Compound	Symmetry	System	Functional	Result
Cr3ZnC2	P2/m	-	ML-r2SCAN	orientation-averaged linear expansion coefficient α(300 K) 9.6 ppm/°C
BP (001)–Ni2In3 interface	-	-	ML-r2SCAN	interface energy E_int 1.21 J/m2
lanthanum tantalate	P3_121	(10-10)-oriented surface	ML-r2SCAN	IP 6.99 eV
Cu5SiAsS7	P2_1	(101)-oriented surface	ML-r2SCAN+rVV10	IP 5.19 eV